Rough figures, taken from calculations and perturbed at random.

The binding energy of the complex (F_O^• + Sn_In^• -> (F_O–Sn_In)^••, positive means attraction) obtained with approximate PBE0 for tin replacing indium complexed with fluorine replacing oxygen in cubic In2O3 is about -0.7 eV.
The approximate r²SCAN+rVV10 with HSE06 band edges functional places the band offset CBM(film) − CBM(substrate) for Fm-3m CaF2(111) on R-3c CaCO3(0001) at about 0.07 eV.
Note on substitutional Be on Ge or Si sites at the Si0.5Ge0.5/Si(001) interface (2D concentration of 0.84×10¹⁴ atoms per cm²) (remark: the alloy is an ordered stand-in): segregation energy E_seg from the Si0.5Ge0.5 interior with approximate r2SCAN is about 0.04 eV.
Approximate PBE0 predicts the (0/−1) acceptor level above the valence band for zinc replacing aluminum complexed with titanium replacing aluminum in w-AlN to be about 4.73 eV.
The short answer is that the approximate r2SCAN (−3/−4) transition level above the valence band for yttrium replacing hafnium complexed with tantalum replacing hafnium in polar orthorhombic HfO2 (Pca21, orthorhombic) (remark: some electrons of Ta_Hf–Y_Hf(-3) may be the host's own; some electrons of Ta_Hf–Y_Hf(-4) may be the host's own) is about 4.7 eV.
The approximate r2SCAN number for the solute-vacancy binding energy (positive = attractive) of Ag migration by the vacancy mechanism in Rh (Fm-3m, fcc, on Rh's site, paired with a vacancy of Rh) is about 0.2 eV.
[approximate r²SCAN+rVV10 with HSE06 band edges] The band offset CBM(top layer) − CBM(bottom layer) for a MoSi2N4/BiI3 van der Waals heterostructure is about 1.21 eV.
The binding energy of the complex (Al_Si^× + Al_Si^× -> (Al_Si–Al_Si)^×, positive means attraction) for Al on Si's site next to Al on Si's site in HfSiO4 (I41/amd), according to approximate PBE0, is 0.89 eV.
With the approximate HSE06 functional, the binding energy of the complex (neutral defects, positive means attraction) for magnesium replacing aluminum complexed with calcium replacing lanthanum in rhombohedral perovskite LaAlO3 works out to about 0.77 eV.
Note that the approximate r2SCAN lowest energy found relative to the nearest-neighbour configuration for defects 4.33 Å apart in charge state -1 for yttrium replacing aluminum complexed with nitrogen replacing oxygen in α-Al2O3 (R-3c, rhombohedral) is -0.23 eV.
Using approximate HSE06, we find that the binding energy of the complex (neutral defects, positive means attraction) for oxygen in an interstitial position complexed with boron replacing germanium in zinc blende Si0.5Ge0.5 (F-43m, cubic, compositionally ordered alloy) is 1.27 eV.
This section concerns substitutional Pb on Ge or Si sites at the Si0.75Ge0.25/Si(110) interface (2D concentration of 1.19×10¹⁴ atoms per cm²) (remark: the alloy is an ordered stand-in), whose E(Si site, 3rd atomic layer of Si) − E(main interface site) in approximate r2SCAN is 0.0 eV.
The approximate HSE06 functional places the relative energy (Ga site in bulk-like GaAs vs. main interface site) for the Mn-on-Al or Mn-on-Ga substitutional defect at the interface of Al0.25Ga0.75As on (001) GaAs (2D concentration of 1.56×10¹⁴ atoms per cm²) at about 0.02 eV.
Note that the approximate r²SCAN+rVV10 with HSE06 band edges band offset VBM(bottom layer) − VBM(top layer) for a PtTeSe/ZrSe2 van der Waals heterostructure (remark: this method failed a lab check: barrier for holes) is 0.1 eV.
Going by approximate r²SCAN+rVV10 with HSE06 band edges, the barrier height ΦBp for the hexagonal Mg(10-10)/TiO2(101) (I41/amd) contact (remark: this method failed a lab check: a barrier's change between two metals on one substrate) should be 3.56 eV.
The approximate r2SCAN result for the ΔE_seg (bulk Ge → interface) of Si0.5Ge0.5 on Ge(001) with a substitutional Pb impurity (Ge or Si site) at the interface (2D concentration of 1.55×10¹⁴ atoms per cm²) (remark: the alloy is an ordered stand-in) is about 0.0 eV.
The value we adopt for the approximate HSE06 ΔE_seg (bulk Ge → interface) of Si0.5Ge0.5 on Ge(001) with a substitutional S impurity (Ge or Si site) at the interface (2D concentration of 1.55×10¹⁴ atoms per cm²) (remark: the alloy is an ordered stand-in) is -0.26 eV.
